{"compound": "AlxGa1−xN (x = 0.25)/In0.25Al0.5Ga0.25N heterojunction (substrate: GaN(10−10))", "method": "ML-HSE06 + SOC", "remark": "this method failed a lab check", "electron barrier from the first layer into the second [eV]": -0.39}
{"compound": "In0.375Al0.4375Ga0.1875As0.3125Sb0.6875/MgS1−xSex (x = 0.75) heterojunction (substrate: GaSb(110))", "method": "ML-HSE06 + SOC", "remark": "this method failed a lab check", "electron barrier from the first layer into the second [eV]": 0.08}
{"compound": "InP0.5625Sb0.4375/GaSb on GaSb(001)", "method": "ML-HSE06 + SOC", "remark": "this method failed a lab check", "electron barrier from the first layer into the second [eV]": 0.42}
{"compound": "In0.125Al0.5625Ga0.3125As/HgxCd1−xSe (x = 0.5) heterojunction (substrate: InP(110))", "method": "ML-HSE06 + SOC", "remark": "this method failed a lab check", "electron barrier from the first layer into the second [eV]": -1.02}
{"compound": "In0.375Ga0.625As0.8125P0.1875/Al0.0625Ga0.9375As0.4375Sb0.5625 heterojunction (substrate: GaAs(001))", "method": "ML-HSE06 + SOC", "remark": "this method failed a lab check", "electron barrier from the first layer into the second [eV]": 0.44}
{"compound": "Al0.5625Ga0.4375As0.5Sb0.5/InxGa1−xAs (x = 0.625) heterojunction (substrate: In0.625Al0.375As(001))", "method": "ML-HSE06 + SOC", "remark": "this method failed a lab check", "electron barrier from the first layer into the second [eV]": -1.07}
{"compound": "InP/CdS1−xSex (x = 0.5) heterojunction (substrate: Hg0.25Mg0.75Se(001))", "method": "ML-HSE06 + SOC", "remark": "this method failed a lab check", "electron barrier from the first layer into the second [eV]": -0.23}
{"compound": "InxAl1−xAs (x = 0.8125)/AlAs1−xSbx (x = 0.75) heterojunction (substrate: InAs(001))", "method": "ML-HSE06 + SOC", "remark": "this method failed a lab check", "electron barrier from the first layer into the second [eV]": 1.00}
{"compound": "Hg0.25Mg0.75S0.5625Te0.4375/InxGa1−xAs (x = 0.0625) heterojunction (substrate: AlP(001))", "method": "ML-HSE06 + SOC", "remark": "this method failed a lab check", "electron barrier from the first layer into the second [eV]": 0.33}
{"compound": "In0.125Al0.3125Ga0.5625As/Si0.40625Ge0.59375 on GaAs(001)", "method": "ML-HSE06 + SOC", "remark": "this method failed a lab check", "electron barrier from the first layer into the second [eV]": -0.27}
{"compound": "Cd0.125Zn0.875O/AlN on Al0.0625Ga0.9375N(0001)", "method": "ML-HSE06 + SOC", "remark": "this method failed a lab check", "electron barrier from the first layer into the second [eV]": 1.72}
{"compound": "GaAs1−xPx (x = 0.5)/Al0.25Ga0.75As0.0625P0.9375 heterojunction (substrate: InP(001))", "method": "ML-HSE06 + SOC", "remark": "this method failed a lab check", "electron barrier from the first layer into the second [eV]": -0.08}
{"compound": "Ge/In0.75Al0.25P on InAs0.6875P0.3125(001)", "method": "ML-HSE06 + SOC", "remark": "this method failed a lab check", "electron barrier from the first layer into the second [eV]": 0.60}
{"compound": "InxAl1−xN (x = 0.125)/AlxGa1−xN (x = 0.3125) heterojunction (substrate: Al0.1875Ga0.8125N(0001))", "method": "ML-HSE06 + SOC", "remark": "this method failed a lab check", "electron barrier from the first layer into the second [eV]": -0.27}
{"compound": "InP0.75Sb0.25/In0.625Al0.375P on GaP(110)", "method": "ML-HSE06 + SOC", "remark": "this method failed a lab check", "electron barrier from the first layer into the second [eV]": 0.52}
{"compound": "AlAs/In0.0625Al0.3125Ga0.625P on GaAs(001)", "method": "ML-HSE06 + SOC", "remark": "this method failed a lab check", "electron barrier from the first layer into the second [eV]": -0.10}